These calculated values have been blurred a little, so none is exact

With approximate HSE06, we obtain for the P_Si-Ti_Hf pair in hafnon, HfSiO4 a -1/-2 thermodynamic level (from VBM) of 6.23 eV.
Calculations on the 1NN complex of the Si vacancy with Ga substituting for Si in 4H-SiC [P63mc] with approximate HSE06 (remark: Ga_Si–v_Si(-4) may not be converged; Ga_Si–v_Si can rearrange into a lower defect) yield a (-3/-4) level measured from the valence band maximum of 2.96 eV.
Calculations on a nearest-neighbor pair of substitutional N on the O sublattice and La substituting for Zr in monoclinic ZrO2 [P21/c] with approximate HSE06 yield a binding energy (positive if they attract) (La_Zr(-1) + N_O(+1) → La_Zr–N_O(0)) of 0.81 eV.
With approximate HSE06, we obtain for the nearest-neighbour pair of an extra H atom between lattice sites and Al occupying one Zn site in zincite (ZnO) a binding energy (positive if they attract) (Al_Zn(+1) + H_i(+1) → Al_Zn–H_i(+2)) of -0.7 eV.
Calculations on a nearest-neighbor pair of Ti on the Si site and C substituting for Si in β-Si3N4 with approximate HSE06 yield a -1/-2 thermodynamic level (from VBM) of 4.37 eV.
With approximate HSE06, we obtain for the nearest-neighbour pair of O at an interstitial site and a single W atom replacing Hf in Hf0.5Zr0.5O2 in hafnia's polar orthorhombic form, with Hf and Zr in alternate (001) planes a -1/-2 transition level relative to the CBM (downward) of 1.75 eV.
With approximate HSE06, we obtain for a single F atom replacing S as a nearest neighbour of the H interstitial in 2H-MoS2 [P63/mmc] a CBM-referenced depth of ε(+2/0) of 0.72 eV.
With approximate HSE06, we obtain for Se in place of one Si atom next to interstitial Ni in diamond cubic Si [Fd-3m] a ε(+2/+1) − E_V of 0.58 eV.
With approximate HSE06, we obtain for substitutional Sr on the La sublattice beside a N_O substitution in hexagonal La2O3 [P-3m1] (remark: N_O(+4) may not be converged) an energy gain upon N_O(+4) + Sr_La(-1) → N_O–Sr_La(+3) of 0.47 eV.
Calculations on C occupying one O site with interstitial H as its nearest neighbour in quartz (SiO2) [P3221] with approximate HSE06 yield a binding energy of the pair in charge state -1 of 4.73 eV.
Calculations on the C-on-O substitution adjacent to F at a site normally held by O in β-Ga2O3 with approximate HSE06 (remark: the host may rearrange around C_O–F_O(+3)) yield a transition level for +3/+1 relative to the VBM of 2.03 eV.
With approximate HSE06, we obtain for B on Ga's site next to interstitial Li in zinc-blende GaAs a pair binding energy for a Fermi level at the valence band's top of -0.11 eV.
With approximate HSE06, we obtain for La on Sr's site next to a vacancy of Ti in tetragonal SrTiO3 (remark: sensitive to the host's soft mode; the perfect host can distort, which the reference lacks; the host may rearrange around La_Sr–v_Ti(0); La_Sr–v_Ti can rearrange into a lower defect; the host may rearrange around v_Ti(0); v_Ti can rearrange into a lower defect) a binding energy (positive if they attract) (between neutral defects) of 1.3 eV.
With approximate HSE06, we obtain for the Sr_La-H_i complex in rhombohedral LaAlO3 [R-3c] a binding energy (positive if they attract) (Sr_La(-1) + H_i(-1) → Sr_La–H_i(-2)) of -0.07 eV.
Calculations on B at a site normally held by Al directly beside Li at a site normally held by Al in wurtzite AlN with approximate HSE06 (remark: the host may rearrange around B_Al–Li_Al(+1)) yield a +1/0 level, VBM-referenced of 1.29 eV.
Calculations on Hf at an In site beside Al at an In site in bixbyite In2O3 with approximate HSE06 yield a fixed-charge binding energy for Al_In(0) + Hf_In(+1) → Al_In–Hf_In(+1) of 0.23 eV.